Surrogate-model predictions

[estimated r2SCAN+rVV10] hexagonal yttrium diboride (101̄0)/tetragonal dysprosium oxytelluride (101) interface (remark: this method failed a lab check: work of separation): interface separation energy = 2.3 J m⁻²
[estimated r2SCAN+rVV10] tetragonal niobium arsenide (103)/orthorhombic dinickel germanide (100) interface: interface separation energy = 2.2 J m⁻²
[estimated r2SCAN+rVV10] Fm-3m Ni(110) on F-43m InP(110) (remark: this method failed a lab check: work of separation): interface separation energy = 3.1 J m⁻²
[estimated r2SCAN+rVV10] P63/mmc Ti(10-11) on I-42d CuGaS2(101) (remark: this method failed a lab check: work of separation): interface separation energy = 3 J m⁻²
[estimated r2SCAN+rVV10] hexagonal beryllium(0001)/orthorhombic ditungsten carbide (101) interface: interface separation energy = 3.9 J m⁻²
[estimated r2SCAN+rVV10] P4/mmm TiAl(101) on Pm-3m LaPb3(110): interface separation energy = 1.8 J m⁻²
[estimated r2SCAN+rVV10] C2/c Cu6Sn5(100) on Fm-3m Cu(110): interface separation energy = 2.6 J m⁻²
[estimated r2SCAN+rVV10] Pm-3m MgAg(111) on P63/mcm Y5Si3(0001): interface separation energy = 2.5 J m⁻²
[estimated r2SCAN+rVV10] Fm-3m Rb2Se(111) on Cmcm Ca3VN3(010): interface separation energy = 0.4 J m⁻²
[estimated r2SCAN+rVV10] monoclinic tantalum ditelluride (201̄)/trigonal titanium ditelluride (0001) interface: interface separation energy = 0.4 J m⁻²
[estimated r2SCAN+rVV10] cubic molybdenum(110)/hexagonal LaZn₅(112̄1) interface: interface separation energy = 3.4 J m⁻²
[estimated r2SCAN+rVV10] Pnnm RuSb2(010) on Fm-3m HfO2(111): interface separation energy = 0.4 J m⁻²
[estimated r2SCAN+rVV10] hexagonal technetium(101̄0)/orthorhombic Pd₇Se₄(100) interface: interface separation energy = 3.4 J m⁻²
[estimated r2SCAN+rVV10] tetragonal CuAu(001)/rhombohedral NaHoS₂(101̄4) interface (remark: this method failed a lab check: work of separation): interface separation energy = 1.5 J m⁻²
[estimated r2SCAN+rVV10] P63/mmc Tm(10-10) on Fm-3m MgS(100) (remark: this method failed a lab check: work of separation): interface separation energy = 1.3 J m⁻²
[estimated r2SCAN+rVV10] orthorhombic Nb₅B₆(010)/tungsten(110) (Im3̄m) interface: interface separation energy = 5.1 J m⁻²
[estimated r2SCAN+rVV10] hexagonal NdGa₂(101̄2)/cubic TmAu(111) interface: interface separation energy = 2.4 J m⁻²
[estimated r2SCAN+rVV10] hexagonal Zr₂N₂S(0001)/rhombohedral NaRhO₂(101̄4) interface: interface separation energy = 1.7 J m⁻²
[estimated r2SCAN+rVV10] tetragonal pentatungsten trisilicide (101)/cubic YZn(110) interface: interface separation energy = 3.5 J m⁻²
[estimated r2SCAN+rVV10] P-3m1 Zr5Te6(10-11) on Fm-3m ErSb(100): interface separation energy = 0.7 J m⁻²
[estimated r2SCAN+rVV10] tetragonal Nb₅Ge₃(110)/cubic Sr₃BiN(110) interface (remark: this method failed a lab check: work of separation): interface separation energy = 1.7 J m⁻²
[estimated r2SCAN+rVV10] R-3m Sb(0001) on P-3m1 La2O3(01-11) (remark: this method failed a lab check: work of separation): interface separation energy = 0.4 J m⁻²
[estimated r2SCAN+rVV10] orthorhombic Cr₃C(010)/cubic MgPd(111) interface: interface separation energy = 3.9 J m⁻²
[estimated r2SCAN+rVV10] cubic silver(110)/cubic LuPd(111) interface: interface separation energy = 2.6 J m⁻²
[estimated r2SCAN+rVV10] tetragonal Gd₂BiO₂(001)/tetragonal rubidium azide (001) interface (remark: this method failed a lab check: work of separation): interface separation energy = 1.5 J m⁻²
[estimated r2SCAN+rVV10] Pnma Pt3Ge2(001) on P42/nmc ZrO2(101) (remark: this method failed a lab check: work of separation): interface separation energy = 0.6 J m⁻²
[estimated r2SCAN+rVV10] cubic sodium hydride (100)/hexagonal magnesium boron nitride (101̄0) interface: interface separation energy = 0.9 J m⁻²
[estimated r2SCAN+rVV10] cubic iridium triarsenide (100)/tetragonal Cu₂CdGeTe₄(001) interface: interface separation energy = 0.8 J m⁻²
[estimated r2SCAN+rVV10] calcium(111)/diniobium carbide (0001) stack (remark: this method has passed no lab check, and failed one on pairs that react): work of interfacial separation per unit area = 2.3 J m⁻²
[estimated r2SCAN+rVV10] tetragonal Nb₃B₂(111)/cubic aluminum(110) interface: interface separation energy = 3.6 J m⁻²
[estimated r2SCAN+rVV10] Pm-3m CsPbBr3(110) on Pnnm InS(100): interface separation energy = 0.2 J m⁻²
[estimated r2SCAN+rVV10] cubic gold(111)/orthorhombic Ru₄Si₃(001) interface: interface separation energy = 2.9 J m⁻²